Surrogate-model predictions

crystal & functional & remark & work of separation [J/m²] \\
\hline
Pm-3m VIr3 (110)/C2/c SnNb2O6 (100) interface & ML-r2SCAN+rVV10 & this method failed a lab check: work of separation & 1.74 \\
Pnma PbBr2 (101)/C2/c Nb2O5 (001) interface & ML-r2SCAN+rVV10 & - & 0.45 \\
R-3m ScAlCO(01-12) on P42/mnm RuIn3(001) & ML-r2SCAN+rVV10 & - & 0.96 \\
Fm-3m Ag (110)/Cmc21 Cs2Se3 (110) interface & ML-r2SCAN+rVV10 & this method failed a lab check: work of separation & 0.59 \\